Task: estimate the ML-DFT-r2SCAN result for Ca3Y4Zr11In7Pd12 in Pmmn.
Answer: bulk over shear modulus 2.43